{"compound": "orthorhombic PtAsS", "space_group": "Pbcn", "method": "ML-HSE06+D3", "E_f [eV per atom]": -0.48}
{"compound": "monoclinic LaTa3O9", "space_group": "C2/m", "system": "Cl(O) center, defect formation energy minimized over growth conditions", "method": "ML-r2SCAN with HSE06 band edges", "remark": "further charges may be stable", "E_form (EF at midgap) [eV]": -0.20}
{"compound": "monoclinic LuSb5O14", "space_group": "C2/c", "system": "H(i) center, defect formation energy minimized over growth conditions", "method": "ML-r2SCAN with HSE06 band edges", "remark": "further charges may be stable", "E_form (EF at midgap) [eV]": -0.69}
{"compound": "TaIr/Ge(001) contact", "method": "ML-r2SCAN with HSE06 band edges", "remark": "this method failed a lab check", "Schottky barrier Φn [eV]": 0.53}
{"compound": "triclinic Sr14CaCu3P11", "space_group": "P-1", "method": "ML-r2SCAN+rVV10", "E_f [eV per atom]": -1.15}
{"compound": "melt-quenched amorphous Lu2O3-ZrO2 (molar ratio 38.9:61.1)", "method": "ML-r2SCAN with HSE06's shift", "remark": "a learned potential made the glass; this method failed a lab check", "predicted Tauc optical gap [eV]": 5.24}
{"compound": "monoclinic KPrSiSe4", "space_group": "P2_1", "system": "neutral V(Se) center, under selenium-rich conditions", "method": "ML-r²SCAN", "formation energy [eV]": 2.43}
{"compound": "melt-quenched amorphous Si0.77Sc0.15La0.08O1.15N0.49", "method": "an ML model of a learned potential", "mass per unit volume [g/cm^3]": 3.10}
{"compound": "melt-quenched amorphous Sr0.7Si0.3O0.52N0.52", "method": "ML-r2SCAN+rVV10", "remark": "a learned potential made the glass", "formation energy [eV per atom]": -2.11}
{"compound": "trigonal Ca2Sc4P3Te2", "space_group": "P3", "method": "ML-r²SCAN", "plasma frequency [eV]": 2.18}
{"compound": "triclinic Fe3(SO4)2(OSr)5·2H2O", "space_group": "P1", "method": "ML-HSE06", "optical dielectric constant": 3.10}
{"compound": "In0.125Al0.0625Ga0.8125As/In0.75Al0.25P on GaAs(001)", "method": "ML-HSE06 + spin-orbit coupling", "remark": "this method failed a lab check", "CBO (In0.75Al0.25P − In0.125Al0.0625Ga0.8125As) [eV]": 0.29}
{"compound": "orthorhombic Ce(OH)2Cl", "space_group": "Pmm2", "method": "ML-r²SCAN", "conduction-band effective mass [m_e]": 18.6}
{"compound": "melt-quenched amorphous Ta2O5-ZrO2 (37.4 mol% ZrO2, balance Ta2O5)", "method": "ML-r2SCAN+rVV10", "remark": "a learned potential made the glass", "formation energy [eV per atom]": -3.15}
{"compound": "a-Ti0.9Lu0.1O1.95/4H-SiC insulator-semiconductor interface", "method": "ML-r2SCAN with hybrid band edges", "remark": "a learned potential made the glass; this method failed a lab check", "conduction band discontinuity (Ti0.9Lu0.1O1.95 relative to 4H-SiC) [eV]": -0.43}
{"compound": "orthorhombic K5V3F14", "space_group": "Pna2_1", "method": "ML-r2SCAN+U and HSE06", "static dielectric constant": 7.2}